Approximate values from a learned model for materials that may not exist (not calculations)

With ML-r²SCAN, we obtain for the a-SiO2/a-HfO2 interface with Ca–Ti oxide interlayer (cation ratio 50:50) (remark: a learned potential made the glass; this method failed a lab check; the HfO2 is largely crystalline) a threshold shift of -0.44 V.

With ML-r²SCAN, we obtain for the (20-21) surface of Zn7Al2 (space group P-31m) a surface energy of 0.7 J/m2.

With ML-r2SCAN+D3, we obtain for amorphous As36Te28Ge19Sb10Se7 (remark: a learned potential made the glass) a formation energy of 0.1 eV/atom.

Calculations on SnAgNiMn3F11 (space group R3c) with ML-r²SCAN yield a shear modulus of 21 GPa.

With ML-r2SCAN+rVV10, we obtain for Pb2BiCl (space group I-4) a bulk modulus of 25 GPa.

With ML-r2SCAN+rVV10, we obtain for amorphous B2O3–HfO2–BaO (50.4 mol% B2O3, 28.6 mol% HfO2, 21.1 mol% BaO) (remark: a learned potential made the glass) a density of 4.3 g/cm³.

Calculations on Sr3HgS10 (space group P3_112) with ML-r2SCAN+rVV10 yield a mean linear thermal expansion at 300 K of 17 ppm/K.

Calculations on Ra2Ti2O5Se2 (space group C2/m) with ML-r²SCAN yield an electron effective mass of 0.8 m_e.

With ML-HSE06, we obtain for LaRhO (space group P-31m) an estimated band gap of 0.0 eV.

Calculations on CaCrF5(010) surface (space group Immm) (from the bulk band edges) with ML-r2SCAN+U yield an ionization potential of 7.5 eV.

Calculations on Ni3ZnO4 (space group Pmn2_1) with ML-r²SCAN yield a mean lattice thermal conductivity with one isotope of each element at 300 K by the Boltzmann equation in r2SCAN of 32 W/(m K).

With ML-r2SCAN+U, we obtain for BaSrYNbO6 (space group P-3m1) an estimated band gap of 3.5 eV.

With ML-r2SCAN+rVV10 with HSE06 band edges, we obtain for a vacancy on the rubidium sublattice (V_Rb) in RbTlSnS3 (space group Cmcm) (in the growth that favours it most) (remark: further charges may be stable) a formation energy with Fermi level in mid gap of 0.4 eV.

Calculations on interstitial antimony (Sb_i) in Na3SmSb2 (space group Ia-3) with ML-HSE06 (remark: further charges may be stable; 4f levels left out) yield a transition level above valence band (+1/0) of 0.5 eV.

Calculations on Ta and Si on each other's sites in TaSi2N4 (space group P-6m2) (charge: 0) with ML-r²SCAN yield an energy to exchange two nearby atoms of 1.9 eV.

Calculations on Ac2BiGaO6 (space group P2_1/c) with ML-r²SCAN yield a formation energy of -2.7 eV/atom.

With ML-r2SCAN+rVV10, we obtain for ScSeI (space group Pnma) an estimated band gap of 1.7 eV.

With ML-r²SCAN, we obtain for Mg2Rh3B2 (space group Cmmm) a formation energy of -0.5 eV/atom.

With ML-r2SCAN+rVV10, we obtain for double-layer FeRbCl4 (remark: this method failed a lab check) a work of separation of 0.21 J/m².

With ML-r2SCAN with hybrid band edges, we obtain for the a-Ga0.8Nd0.2O1.5/GaP insulator-semiconductor interface (remark: a learned potential made the glass; this method failed a lab check; 4f levels left out) an electron barrier of 0.0 eV.

With ML-r2SCAN+rVV10, we obtain for the ZrN(001)–Pd(001) interface (remark: this method failed a lab check) a work of separation of 3.6 J/m².

Calculations on Si(100) covered by ErSb, with Sr segregated at the interface with ML-r2SCAN with HSE06 band edges (remark: this method failed a lab check; 4f levels left out) yield an electron barrier of 0.3 eV.

With ML-HSE06 + spin-orbit coupling, we obtain for GaAs0.5625Sb0.4375/Al0.125Ga0.875As on GaAs(110) (remark: this method failed a lab check) a hole barrier from the first layer into the second of 0.7 eV.

With an ML model of a learned potential, we obtain for amorphous Sb44Y35Mg13Al8 oxide a density of 4.6 g/cm³.